Estimates, from a fitted model

# ML-estimated highest phonon frequency [THz]; ML-estimated room-temperature thermal conductivity [W/(m K)]; ML-estimated Young's modulus [GPa]
V$_2$C$_3$ 27.3 27.2 411
LuC$_3$N$_2$ 68.9 9.9 86
FeLuS$_3$ 10.8 1.94 87
Li2Fe3NiO8 19.2 4.20 149
AgSr$_3$Rb$_2$As$_3$ 6.09 0.94 41.2
Ca3 Ho1 La1 O6 18.8 1.73 152
barium hexafluoropalladate(IV) 17.7 1.43 55
MnP$_2$O$_7$ [P2$_1$, No. 4] 36.0 5.4 126